compound & symmetry & method & largest effective e$_{31}$ of a substrate-clamped film [C/m2] \\
\hline
Ca$_{6}$FeC$_{2}$N$_{7}$ & P2$_{1}$2$_{1}$2 & ML-r2SCAN and PBEsol+U & 0.67 \\